Please note that all values here are machine-learned estimates of the indicated method's results, not actual calculations or measurements. Some random noise has been added.

In the case of a single scandium interstitial at an interface site in the Cd/Si (111) stack (remark: an idealized interface), the best-site segregation energy from surrogate DFT (r2SCAN) is -1.52 eV.
With surrogate DFT (r2SCAN), the dopant segregation energy for EuSi2 on Si (100) with a single lithium interstitial at the interface (remark: an idealized interface) is -0.86 eV.
Entry for a single sulfur interstitial where CuTe (relaxed from COD 1526237) meets Si (110) (remark: an idealized interface): surrogate DFT (r2SCAN) bulk-to-interface transfer energy (dopant energy at the best interface site minus that in the semiconductor) = -2.7 eV.
Our surrogate DFT (r2SCAN) estimate of the bulk-to-interface transfer energy (dopant energy at the best interface site minus that in the semiconductor) for substitutional selenium on the Ge site at the interface that Ge (100) forms with PdIn (remark: an idealized interface) is -2.03 eV.
Note on the Fe_i defect sitting between the PdCu3 film and the Si (111) surface (remark: an idealized interface): interface segregation energy (lowest-energy interface site minus semiconductor bulk site) with surrogate DFT (r2SCAN) is -1.90 eV.
